Estimates, from a fitted model

Columns: ML-estimated band gap [electron volts]; ML-estimated bulk modulus [gigapascals]; ML-estimated formation enthalpy per atom [eV/atom]
KNa0.95Ag0.05Se, 2.6 23 -1.25
Ga4InN4.99O0.01, 2.6 180 -0.57
RbCaSiO3F, 7.1 70 -3.26
Re0.75Ir0.25O3, 2.3 31 -1.41
BaTm2O4 (Pnma), 5.2 120 -3.70
Y0.2Gd3.8TiSe4O4 (C2/m), 0.32 80 -2.86
Cd0.37Zn0.63Se, 2.2 60 -0.80
Nd2Ba0.75Sr0.25NiO5, 2.3 120 -2.99
TbIO, 4.5 41 -3.00
Sn0.81Al0.19O2, 4.2 220 -2.17
Sn0.61Ge0.39Se (Pnma), 1.0 36 -0.40
K3Ga3Ge7O20, 4.9 78 -2.09
CsPbI0.91Br2.09, 2.2 14 -1.31
Cl4GaLiO12, 6.8 20 -0.48
Zn0.89Hg0.11Te, 1.7 49 -0.54
RbCdAsS3, 2.5 21 -0.75